Machine-learning estimates, not calculations

[surrogate r²SCAN+rVV10] cubic Fe(100) with a monoclinic CuAl(001) overlayer: work of separation = 4.32 J/m²
[surrogate r²SCAN+rVV10] face-centered cubic Pt(111) with a B1 ThSe(100) overlayer: work of separation = 3.9 J/m²
[surrogate r²SCAN+rVV10] Ce(001) on Ti-ended Ti2AlN(0001) (211 MAX structure) (remark: this method has passed no lab check, and failed one on pairs that react): work of separation = 2.9 J/m²
[surrogate r²SCAN+rVV10] orthorhombic GeAsSe(001) with a CaCu5-type YCo5(10-10) overlayer (remark: this method failed a lab check: work of separation): work of separation = 1.68 J/m²
[surrogate r²SCAN+rVV10] tetragonal Na2HgO2(001) with a hexagonal Ru(0001) overlayer (remark: this method failed a lab check: work of separation): work of separation = 0.67 J/m²
[surrogate r²SCAN+rVV10] Pm-3m VRh3(110) on R-3c LaAlO3(11-20) (remark: this method failed a lab check: work of separation): work of separation = 2.17 J/m²
[surrogate r²SCAN+rVV10] F-43m ErAuSn(110) on I-42d CdGeAs2(110): work of separation = 1.64 J/m²
[surrogate r²SCAN+rVV10] R-3m PdCoO2(01-12) on Cmcm KCuO2(110) (remark: this method failed a lab check: work of separation): work of separation = 0.52 J/m²
[surrogate r²SCAN+rVV10] Pt(111)/YPO4(100) (remark: this method failed a lab check: a work of adhesion's change between two substrates): work of separation = 0.85 J/m²
[surrogate r²SCAN+rVV10] rhombohedral KLaTe2(10-11) with a monoclinic ZrO2(110) overlayer: work of separation = 0.57 J/m²
[surrogate r²SCAN+rVV10] I4/mcm Ni2B(110) on R-3m RbYS2(0001) (remark: this method failed a lab check: work of separation): work of separation = 0.45 J/m²
[surrogate r²SCAN+rVV10] tetragonal Ba2ZrO4(001) with a NaCl-type InTe(100) overlayer (remark: this method failed a lab check: work of separation): work of separation = 0.72 J/m²
[surrogate r²SCAN+rVV10] cubic ZnTe(111)A with an orthorhombic Ni2Si(101) overlayer (remark: this method failed a lab check: work of separation): work of separation = 1.28 J/m²
[surrogate r²SCAN+rVV10] Re(0001) on PtCoO2(01−12) (delafossite structure) (remark: this method has passed no lab check, and failed one on pairs that react): work of separation = 3.13 J/m²
[surrogate r²SCAN+rVV10] trigonal SrMg2As2(10-11) with a matlockite-type BaHCl(101) overlayer: work of separation = 0.71 J/m²
[surrogate r²SCAN+rVV10] orthorhombic CaNb2O4(100) with a half-Heusler LiAlSi(100) overlayer: work of separation = 1.53 J/m²